Properties predicted by machine learning.

Q: What does ML-r2SCAN give for rhombohedral YCa2Ti9 [R-3m]?
A: The shear modulus is 31.7 GPa.

Q: What does ML-r2SCAN+rVV10 give for trigonal ordered W0.75Mo0.25SeS [P3m1]?
A: The shear modulus is 39.9 GPa.

Q: What does ML-r2SCAN+rVV10 give for trigonal Tl2SeO3 [P-3m1]?
A: The shear modulus is 9.8 GPa.

Task: estimate the ML-r2SCAN result for cubic Sc2MnH6 [Fm-3m].
Answer: shear modulus 61 GPa

Task: estimate the ML-r2SCAN+U result for tetragonal MnCrAsO6 [P42nm].
Answer: shear modulus 134 GPa

Q: What does ML-r2SCAN give for C2F4 [P21/c]?
A: The shear modulus is 4.56 GPa.

Task: estimate the ML-r2SCAN result for monoclinic Nd3Pt8Li3 [C2/m].
Answer: shear modulus 44.0 GPa

Q: What does ML-PBEsol give for cubic CeFe2Sn [Fm-3m]?
A: The shear modulus is 44.3 GPa.